Crystal, Symmetry, System, Method, Remark, Result
tetragonal barium yttrium selenide Ba3Y2Se6, "I4/mmm, #139", (001) surface, an ML model of the study of adsorption in HSE06 (starting from r²SCAN's structures), -, CO adsorption energy (HSE06) -0.3 eV
MgZn2CrN4, Pmn21, at 300 K, ML-r2SCAN, -, kL (no isotope scattering) 26 W/m-K
tetragonal Nd4Co3O8Cl2, "I4/mmm, #139", -, ML-r²SCAN+U and HSE06, -, optical dielectric constant 4.3
P-3m1 Tm2O2S(01-11) on I-42d CuAlSe2(101), -, -, ML-r²SCAN+rVV10 with HSE06 band edges, 4f levels left out, valence band lineup (Tm2O2S measured from CuAlSe2) -1.3 eV
orthorhombic intermetallic La3Tb3Ga8, "Immm, #71", -, ML-r2SCAN, 4f levels left out, estimated energy gap 0.0 eV
VPt2/AlSb(001) interface, -, -, ML-r2SCAN, -, interface energy E_int -0.1 J m⁻²
cubic intermetallic HfIn, "Pm-3m, #221", (310) surface, ML-LDA, -, workfunction 4.2 eV
Ir(111) on top of C-terminated antiperovskite-structured Ti3AlC(001), -, -, ML-r²SCAN+rVV10, this method failed a lab check, interface separation energy 4.9 J m⁻²
amorphous Cr72N21Nb7 at 2.271 g/cm³, -, -, ML-r²SCAN+rVV10, a learned potential made the glass, energy of formation from the elements 0.1 eV atom⁻¹
In0.75Ga0.25As0.5625P0.4375/Al0.4375Ga0.5625As0.9375Sb0.0625 on In0.375Al0.625As(001), -, -, ML-HSE06+SOC, this method failed a lab check, conduction band lineup (Al0.4375Ga0.5625As0.9375Sb0.0625 measured from In0.75Ga0.25As0.5625P0.4375) 0.6 eV
orthorhombic potassium gold phosphide K2AuP, "Cmcm, #63", Fe-for-Au substitution (FeAu), ML-r²SCAN+rVV10 with HSE06 band edges, further charges may be stable, (+/0) charge transition level above the VBM 0.6 eV
rhombohedral ZnSnPAs, "R3m, #160", -, ML-r²SCAN+rVV10, without LO-TO splitting, ω_max(Γ) 331 1/cm
monoclinic hafnium zirconium sulfide HfZrS, "P21/c, #14", (011) surface, an ML model of the study of adsorption in HSE06 (starting from r²SCAN's structures), -, CO adsorption energy (HSE06) -3.1 eV
orthorhombic BaCdSiSe4, "Ama2, #40", "B-for-Cd substitution (BCd), in the growth that favours it most", ML-r²SCAN with HSE06 band edges, further charges may be stable, E_form (EF at midgap) 1.2 eV
Rb2Co3BiF12, P-1, -, ML-r²SCAN+U, -, me* 19 m₀
tetragonal intermetallic Ba2CuPd8Au21, "I-4m2, #119", -, ML-r2SCAN, -, bulk resistivity at room temperature 13 μΩ·cm